Surrogate-model predictions

CrB-type TaB(010)/ε-GaSe(0001) stack by surrogate r2SCAN+rVV10 (remark: this method failed a lab check: work of separation) -> W<sub>sep</sub> 1.73 J/m²
tetragonal FePd(101)/tetragonal AgInS<sub>2</sub>(101) stack by surrogate r2SCAN+rVV10 (remark: this method failed a lab check: work of separation) -> W<sub>sep</sub> 1.75 J/m²
P-3m1 TiTe2(0001) on Fm-3m Ir2P(110) by surrogate r2SCAN+rVV10 -> W<sub>sep</sub> 1.13 J/m²
AgMg(110)/TiAl-ended Ti<sub>3</sub>AlC(001) (antiperovskite structure) stack by surrogate r2SCAN+rVV10 (remark: this method has passed no lab check, and failed one on pairs that react) -> W<sub>sep</sub> 2.09 J/m²
tetragonal XeF<sub>2</sub>(101)/orthorhombic GeSe(100) stack by surrogate r2SCAN+rVV10 -> W<sub>sep</sub> 0.26 J/m²
B2 NdHg(100)/cubic TiN(100) stack by surrogate r2SCAN+rVV10 -> W<sub>sep</sub> 1.65 J/m²
rhombohedral NaTmS<sub>2</sub>(10-14)/orthorhombic Sr<sub>2</sub>Nb<sub>2</sub>O<sub>7</sub>(010) stack by surrogate r2SCAN+rVV10 -> W<sub>sep</sub> 0.78 J/m²
cubic Nb<sub>3</sub>Al<sub>2</sub>C(100)/tetragonal KAlF<sub>4</sub>(001) stack by surrogate r2SCAN+rVV10 (remark: this method failed a lab check: work of separation) -> W<sub>sep</sub> 0.54 J/m²
P6/mmm TaB2(0001) on Im-3m Mo(110) by surrogate r2SCAN+rVV10 -> W<sub>sep</sub> 5.73 J/m²
Fd-3m TiW(110) [bcc (110)] on P4/mmm PdHg(101) by surrogate r2SCAN+rVV10 -> W<sub>sep</sub> 3.54 J/m²
full-Heusler Co<sub>2</sub>FeAl(111)/orthorhombic PdSi(101) stack by surrogate r2SCAN+rVV10 -> W<sub>sep</sub> 4.07 J/m²
face-centered cubic Pt(110)/cubic Ag<sub>2</sub>O(110) stack by surrogate r2SCAN+rVV10 (remark: this method failed a lab check: work of separation) -> W<sub>sep</sub> 2.67 J/m²